# Machine-learning estimates for real and hypothetical materials (not simulated directly)

Calculations on the titanium monosulfide–diamond (001) interface with ML-r²SCAN with HSE06 band edges (remark: this method failed a lab check) yield a Φ<sub>Bn</sub> of 3.86 eV. Calculations on amorphous SiO<sub>2</sub>–Y<sub>2</sub>O<sub>3</sub> (68.4 mol% SiO<sub>2</sub>, 31.6 mol% Y<sub>2</sub>O<sub>3</sub>) with ML-HSE06 (remark: a learned potential made the glass) yield an estimated band gap including tail states of 5.71 eV. Calculations on amorphous Ge23Se37Te40 with ML-r²SCAN+rVV10 (remark: a learned potential made the glass) yield a Young's modulus E of 16.7 GPa. Calculations on amorphous SiO2/HfO2 with an oxide layer of 50% Sm and 50% Sr with ML-r2SCAN (remark: a learned potential made the glass; this method failed a lab check; the HfO2 is largely crystalline) yield a Vth change of -0.892 V. Calculations on gallium (010) on a ditantalum silicide (101) (CuAl2 type) substrate with ML-r²SCAN+rVV10 (remark: this method failed a lab check) yield a W<sub>sep</sub> of 3.07 J m-2. Calculations on Ga migration by the vacancy mechanism in Ga in R-3m (path: the easiest) with ML-r²SCAN+rVV10 on a learned potential's paths yield an activation barrier for hopping of 0.21 eV. With ML-HSE06, we obtain for Pr<sub>2</sub>GeI<sub>2</sub> in P-3m1 a high-frequency relative permittivity of 10.7. With ML-r2SCAN, we obtain for Tc<sub>5</sub>Ni<sub>5</sub>Mo<sub>8</sub>O<sub>30</sub> in R-3m a shear modulus μ of 91 GPa. With ML-r2SCAN, we obtain for a TiO(NO<sub>3</sub>)<sub>2</sub>(132) slab in Imm2 (from the bulk band edges) a VBM depth below vacuum of 8.51 eV. With ML-r2SCAN, we obtain for the Mg<sub>Sn</sub> defect in SnO<sub>2</sub> in P4<sub>2</sub>/mnm (remark: further charges may be stable) a (0/-1) defect level above the top of the valence band of 0.80 eV. Calculations on Cu3Au(111) on LiAlO2(100) (γ-LiAlO2 structure) with ML-r²SCAN+rVV10 with HSE06 band edges yield a Φ<sub>Bn</sub> of 2.71 eV. With ML-r²SCAN+rVV10 with HSE06 band edges, we obtain for the ruthenium (10-11)/ML gallium telluride contact (remark: this method failed a lab check) a Φ<sub>Bn</sub> of 0.79 eV.